Neural-network predictions for real and hypothetical materials (not calculations).

Calculations on B$_{2}$O$_{6}$SrTe (4$\bar{2}$$\bar{2}$3) (space group #148) with ML-r²SCAN yield an ionization potential of 5.68 eV.
Calculations on CaO$_{2}$Zn (01$\bar{1}$8) (space group #166) with ML-r2SCAN+rVV10 yield an ionization potential of 4.65 eV.